- Ni0.25Ge2Co0.75: ML-estimated second-order elastic constant C12 ~ 92 gigapascals